tetragonal Ti₄Cr₄As₃PO₂₄ (#102) by ML-r2SCAN+U -> largest sphere-integrated spin magnetic moment 2.3 μ_B
FeGd2Se4 (I-42m), at 300 K by ML-r2SCAN+rVV10 -> median mean free path of heat carriers 16 nm
orthorhombic MgMn₃O₇ (#51) by ML-DFT (r2SCAN) -> E_coh 5.0 eV/atom
tetragonal Pt₈Ba (#139) by ML-DFT (r2SCAN) -> elastic stiffness constant C66 40 GPa
triclinic Mg₂V₂O₇ by ML-DFT (r2SCAN) -> largest gap in the phonon spectrum 67 cm⁻¹
orthorhombic Sr₂AlN₂F (#62) by ML-DFT (r2SCAN) -> modulus of elasticity in tension 120 GPa
monoclinic UCoZn₅ (#12) by ML-DFT (r2SCAN) -> bulk resistivity times mean free path along the axis where the product is largest 37 ×10⁻¹⁶ Ω m²
tetragonal U₂N₂Te (#139) by ML-DFT (r2SCAN) -> bulk resistivity × electron mean free path 67 ×10⁻¹⁶ Ω m²